Estimated by a model fitted to DFT

formula & functional & remark & work of separation [J/m²] \\
\hline
rhombohedral RbHoSe$_2$(10$\bar{1}$4) on top of cubic InAs(110) & ML-r²SCAN+rVV10 & - & 0.5 \\
hexagonal TaB$_2$(10$\bar{1}$1) on top of trigonal SnS$_2$(0001) & ML-r²SCAN+rVV10 & this method failed a lab check: work of separation & 0.7 \\
monoclinic Pt$_5$Se$_4$(001) on top of orthorhombic BaPd(010) & ML-r²SCAN+rVV10 & - & 1.5 \\
hexagonal YCu$_5$(10$\bar{1}$0) on top of orthorhombic Ru$_5$Si$_3$(010) & ML-r²SCAN+rVV10 & - & 3.8 \\
bcc Ta(100) on top of cubic Co$_2$MnSi(110) & ML-r²SCAN+rVV10 & - & 4.2 \\
hexagonal Ti$_5$Si$_3$(0001) on top of enargite-type Cu$_3$PSe$_4$(010) & ML-r²SCAN+rVV10 & this method failed a lab check: work of separation & 3.2 \\
orthorhombic CrB(010) on top of δ-NbN(100) & ML-r²SCAN+rVV10 & - & 3.4 \\
tetragonal InGaAs$_2$(112) [zincblende (110)] on top of cubic SrF$_2$(110) & ML-r²SCAN+rVV10 & - & 0.7 \\
tetragonal NbP(001) on top of hexagonal Pd$_2$Si(10$\bar{1}$0) & ML-r²SCAN+rVV10 & - & 4.4 \\
hexagonal Ti$_2$AlC(0001) on top of D022 NbGa$_3$(001) & ML-r²SCAN+rVV10 & - & 4.4 \\
α-V$_3$S(110) on top of cubic MgAg(110) & ML-r²SCAN+rVV10 & - & 2 \\
cubic ZrRh$_3$(111) on top of cubic RhSi(111) & ML-r²SCAN+rVV10 & - & 4.1 \\